Estimates for ideal, clean interfaces

Im-3m Fe(110) on Pnma CoB(001) | surrogate r²SCAN+rVV10 | work of separation 4.5 J/m2
Zn(0001)/VB(111) | surrogate r²SCAN+rVV10 (remark: this method has passed no lab check, and failed one on pairs that react) | work of separation 2.5 J/m2
TaN(112̄0) (P6̄m2) with a cubic Ir(100) overlayer | surrogate r²SCAN+rVV10 | work of separation 4.78 J/m2
I41/amd Mg2NF(101) on Fm-3m Li2O(111) | surrogate r²SCAN+rVV10 | work of separation 1.04 J/m2
Fm-3m CsF(110) on I4/mmm Ba2SnO4(001) | surrogate r²SCAN+rVV10 | work of separation 0.53 J/m2
Cmcm LaRh(001) on Fm-3m InTe(100) | surrogate r²SCAN+rVV10 | work of separation 1.73 J/m2
tetragonal TiAl(101) with a rhombohedral PdCoO₂(011̄5) overlayer | surrogate r²SCAN+rVV10 | work of separation 4.14 J/m2
orthorhombic V₆Si₅(110) with a tetragonal FePt(101) overlayer | surrogate r²SCAN+rVV10 | work of separation 4.09 J/m2
tetragonal PbTiO₃(100) with a bct In(101) overlayer | surrogate r²SCAN+rVV10 (remark: this method failed a lab check: work of separation) | work of separation 0.65 J/m2
Pnma Cr3C2(001) on P42/mnm V8N(110) | surrogate r²SCAN+rVV10 | work of separation 5.16 J/m2
P63/mmc Ti(0001) on I4/mcm Ba3SiO5(110) | surrogate r²SCAN+rVV10 (remark: this method failed a lab check: work of separation) | work of separation 2.01 J/m2
tetragonal Mo₂B(001) with a MgCu2-type NdPt₂(100) overlayer | surrogate r²SCAN+rVV10 | work of separation 4.17 J/m2
benitoite-type BaTiSi₃O₉(0001) with a cubic LuPd(100) overlayer | surrogate r²SCAN+rVV10 (remark: this method failed a lab check: work of separation) | work of separation 2.13 J/m2
trigonal MgBe₂N₂(0001) with a B2 TmTl(111) overlayer | surrogate r²SCAN+rVV10 (remark: this method failed a lab check: work of separation) | work of separation 1.15 J/m2
Pmmn CuTe(001) on P-3m1 SnSe2(0001) | surrogate r²SCAN+rVV10 (remark: this method failed a lab check: work of separation) | work of separation 0.28 J/m2
I41/amd Sn(100) on Pmmn Ag3Sn(100) | surrogate r²SCAN+rVV10 | work of separation 1.26 J/m2